# ML estimates

YNbV2CN2 (P63mc) was studied in ML-DFT (r2SCAN), where its abs((N_↑ − N_↓)/(N_↑ + N_↓)) at EF equals 1.0 %.

Within ML-DFT (r2SCAN), hexagonal MgMoN₂ (P6₃/mmc, no. 194) (T = 300 K) is found to have a median vg (heat carriers) of 4.93 km s⁻¹.